Estimated by a model fitted to DFT

compound & space group & case & theory & remark & result \\
\hline
quartz (silica) & P3$_2$21 & Cu interstitial next to the Na interstitial ($\mathrm{Cu_{i}}$–$\mathrm{Na_{i}}$) & ML-estimated HSE06 hybrid DFT & - & E$_b$ for $\mathrm{Cu_{i}}$′ + $\mathrm{Na_{i}}$′ -> ($\mathrm{Cu_{i}}$–$\mathrm{Na_{i}}$)′′ (> 0 is attractive) -0.01 eV \\
silicon & - & substitutional S next to substitutional Sc ($\mathrm{S_{Si}}$–$\mathrm{Sc_{Si}}$) & estimated HSE06 hybrid DFT & shallow levels aren't counted & (+/0) thermodynamic transition level above the valence band edge 0.92 eV \\
hexagonal lanthana & - & La-vacancy-assisted migration of La-site Ta, charge state -1 & estimated r2SCAN meta-GGA & - & migration barrier 2.05 eV \\
BN & F-43m & Be on B's site next to W on B's site & ML-HSE06 hybrid DFT & - & E$_b$ for $\mathrm{Be_{B}}$′ + $\mathrm{W_{B}}^{••}$ -> ($\mathrm{Be_{B}}$–$\mathrm{W_{B}}$)$^{•}$ (> 0 is attractive) 1.45 eV \\
monoclinic hafnia & - & La on the Hf site next to the N interstitial ($\mathrm{La_{Hf}}$–$\mathrm{N_{i}}$) & surrogate HSE06 hybrid DFT & shallow levels aren't counted & (-/2-) thermodynamic transition level above the valence band edge 2.87 eV \\
InGaZnO4 & P2/m & Sn on Ga's site next to Sr on In's site, an ordered alloy & ML-estimated HSE06 hybrid DFT & - & E$_b$ for $\mathrm{Sn_{Ga}}^{•}$ + $\mathrm{Sr_{In}}$′ -> ($\mathrm{Sn_{Ga}}$–$\mathrm{Sr_{In}}$)$^{×}$ (> 0 is attractive) 0.3 eV \\
α-Al2O3 & R-3c & Hf on Al's site next to Ni on Al's site & ML-estimated HSE06 hybrid DFT & shallow levels aren't counted & (2+/+) thermodynamic transition level above the valence band edge 0.61 eV \\
magnesium oxide & - & Ca on the Mg site next to the C interstitial ($\mathrm{Ca_{Mg}}$–$\mathrm{C_{i}}$) & ML-HSE06 hybrid DFT & shallow levels aren't counted & (-/2-) thermodynamic transition level above the valence band edge 5.3 eV \\
4H-silicon carbide & - & C-vacancy-assisted migration of C-site Mn, charge state -1 & ML-estimated r2SCAN meta-GGA & - & migration barrier 4.39 eV \\
bixbyite In2O3 & Ia-3 & interstitial Cu next to interstitial F & ML-HSE06 hybrid DFT & - & E$_b$ for Fermi level in the middle of the gap (> 0 is attractive) 1.04 eV \\
gallium nitride & - & C on the Ga site next to Re on the Ga site ($\mathrm{C_{Ga}}$–$\mathrm{Re_{Ga}}$) & estimated HSE06 hybrid DFT & - & E$_b$ for $\mathrm{C_{Ga}}^{•}$ + $\mathrm{Re_{Ga}}^{×}$ -> ($\mathrm{C_{Ga}}$–$\mathrm{Re_{Ga}}$)$^{•}$ (> 0 is attractive) 0.69 eV \\
C & Fd-3m & vanadium migration by the interstitial mechanism, diamond-cubic, charge +2 & ML-estimated r2SCAN meta-GGA & - & migration barrier 2.45 eV \\